Learned estimates of DFT results for materials that may not exist.

| Formula | Space group | System | Theory | Remark | Result |
|---|---|---|---|---|---|
| IrSi<sub>7</sub>O<sub>16</sub> | P3<sub>1</sub>21 | Cu<sub>i</sub> | an ML model of the study of a defect (r2SCAN, against HSE06's band edges) | further charges may be stable | defect formation energy for a midgap Fermi level, minimized over the allowed atomic chemical potentials 1.60 eV |
| Pb2ThO4 | I4/mmm | - | ML-r2SCAN+U and HSE06 | - | static k value 40.0 |
| Tl2CeNpSe4 | P2/m | - | ML-r2SCANh | - | static k value 19.9 |
| eta-W<sub>3</sub>Co<sub>3</sub>N | - | - | ML-r²SCAN | - | estimated band gap E<sub>g</sub> 0.00 eV |
| Al0.0625Ga0.9375As0.4375Sb0.5625/In0.4375Al0.125Ga0.4375As on GaAs0.0625Sb0.9375(001) | - | - | ML-HSE06 with spin–orbit coupling | this method failed a lab check | valence-band edge of Al<sub>0.0625</sub>Ga<sub>0.9375</sub>As<sub>0.4375</sub>Sb<sub>0.5625</sub> above that of In<sub>0.4375</sub>Al<sub>0.125</sub>Ga<sub>0.4375</sub>As 0.33 eV |
| TiAu<sub>4</sub>Al(021) | Cmmm | - | ML-r²SCAN | - | surface energy 1.33 J/m^2 |
| Li<sub>2</sub>(HF<sub>2</sub>)<sub>2</sub>F | P-1 | - | ML-HSE | - | estimated band gap E<sub>g</sub> 5.58 eV |
| AcInF<sub>6</sub> | Fm-3m | - | ML-r2SCAN and HSE06 | - | static k value 5.60 |